ML estimates for real and hypothetical materials (not calculations):

amorphous Se88Hf12 / ML-r²SCAN+rVV10 (remark: a learned potential made the glass) / Young's modulus: 16.4 GPa
amorphous P2O5/Al2O3-doped WO3 (12.9 mol% P2O5 and 4.7 mol% Al2O3) / ML-r²SCAN+rVV10 (remark: a learned potential made the glass) / Young's modulus: 38.2 GPa
amorphous Ti0.62Zn0.38O0.5N0.75 / ML-r²SCAN+rVV10 (remark: a learned potential made the glass) / Young's modulus: 135 GPa
amorphous Se50S31Sn19 / ML-r²SCAN+rVV10 (remark: a learned potential made the glass) / Young's modulus: 15.9 GPa
amorphous Ga48Al33Si10Zn9 oxide / ML-r²SCAN+rVV10 (remark: a learned potential made the glass) / Young's modulus: 116 GPa
amorphous Zn47Ge27In26 oxide / ML-r²SCAN+rVV10 (remark: a learned potential made the glass) / Young's modulus: 90 GPa
amorphous S49Sb28As23 / ML-r²SCAN+rVV10 (remark: a learned potential made the glass) / Young's modulus: 19.2 GPa
amorphous Y53H47 (mass density 2.187 g cm⁻³) / ML-r²SCAN+rVV10 (remark: a learned potential made the glass) / Young's modulus: 66 GPa
amorphous Te55Ge34Se11 / ML-r²SCAN+rVV10 (remark: a learned potential made the glass) / Young's modulus: 21.6 GPa
amorphous Si59Al23Ge18 oxide / ML-r²SCAN+rVV10 (remark: a learned potential made the glass) / Young's modulus: 68 GPa
amorphous TiO2/Ta2O5/CaO-doped HfO2 (7.4 mol% TiO2, 6.4 mol% Ta2O5 and 6.4 mol% CaO) / ML-r²SCAN+rVV10 (remark: a learned potential made the glass) / Young's modulus: 136 GPa
amorphous SiO2-ZnO-SnO2-Ga2O3 (30.9 mol% ZnO, 28.7 mol% SnO2 and 6.4 mol% Ga2O3, balance SiO2) / ML-r²SCAN+rVV10 (remark: a learned potential made the glass) / Young's modulus: 92 GPa
amorphous Sn35Te65 / ML-r²SCAN+rVV10 (remark: a learned potential made the glass) / Young's modulus: 23.8 GPa
amorphous Si57Te24Ge19 / ML-r²SCAN+rVV10 (remark: a learned potential made the glass) / Young's modulus: 62 GPa
amorphous Si0.75Al0.17Y0.08O0.14N1.15 / ML-r²SCAN+rVV10 (remark: a learned potential made the glass) / Young's modulus: 223 GPa
amorphous H52Hf31Te17 oxide / ML-r²SCAN+rVV10 (remark: a learned potential made the glass) / Young's modulus: 72 GPa
amorphous Hf0.8Si0.2O2 / ML-r²SCAN+rVV10 (remark: a learned potential made the glass) / Young's modulus: 130 GPa
amorphous Si0.07B0.57N0.21H0.15 (mass density 2.345 g cm⁻³) / ML-r²SCAN+rVV10 (remark: a learned potential made the glass) / Young's modulus: 244 GPa
amorphous SiO2-Al2O3-TiO2 (28.2 mol% Al2O3 and 14.1 mol% TiO2, balance SiO2) / ML-r²SCAN+rVV10 (remark: a learned potential made the glass) / Young's modulus: 92 GPa
amorphous Si0.55Al0.45O0.76N0.68 / ML-r²SCAN+rVV10 (remark: a learned potential made the glass) / Young's modulus: 177 GPa
amorphous Fe52Co28Nb20 / ML-DFT (r2SCAN) (remark: a learned potential made the glass; the modulus is about 15% above a fully relaxed glass's) / Young's modulus: 149 GPa
amorphous Co48Fe21Nb17Ta14 / ML-DFT (r2SCAN) (remark: a learned potential made the glass; the modulus is about 15% above a fully relaxed glass's) / Young's modulus: 154 GPa
amorphous Al2O3/Ta2O5-doped HfO2 (14.9 mol% Al2O3 and 4.2 mol% Ta2O5) / ML-r²SCAN+rVV10 (remark: a learned potential made the glass) / Young's modulus: 150 GPa
amorphous Co74P14B12 / ML-DFT (r2SCAN) (remark: a learned potential made the glass; the modulus is about 15% above a fully relaxed glass's) / Young's modulus: 171 GPa